Estimates, from a fitted model

Columns: ML-estimated atomic volume [Å³ per atom]; ML-estimated compression modulus [GPa]; ML-estimated coefficient of thermal conductivity [W m⁻¹ K⁻¹]; ML-estimated formation enthalpy per atom [eV/atom]; ML-estimated Debye θ [K]
Cmcm TaAgGe2O7: 13.55 99 1.9 -2.0 352
NaSm₂PtO₆: 12.75 129 2.4 -2.5 356
CuH₆C₃N₁.₅V₀.₅Cl₄O: 13.73 14.5 1.8 -0.52 242
Sr₃H₃O₄N₂F₂: 13.10 41.4 1.4 -2.1 314
monoclinic TlCuPS₃ (P2₁/c): 22.2 32.6 0.73 -0.41 201
Ti7Tl4: 19.09 101 3.0 -0.12 244
Na₃NdB₄O₉: 11.86 61 1.8 -2.8 438
Zr₅Pd₃: 19.67 127 13 -0.53 232
P63/mcm Co5Ge3: 12.11 182 8 -0.20 398
KH4In2SN2: 15.91 23.2 2.2 -0.33 248
H₅SNa₃Cl₄O₃: 15.48 19.7 1.0 -1.4 271
CaGdB₁₀Ru₂: 10.19 195 11 -0.51 650
Cd₃S₂O: 21.5 70 5.3 -0.9 219
Cs₂HfGe₃O₉: 16.46 74 1.9 -2.4 360
CsAg₂H₄Cl₃O₂: 17.81 19.3 0.48 -1.1 155
BaCl3Rh: 25.0 39.2 0.9 -1.9 204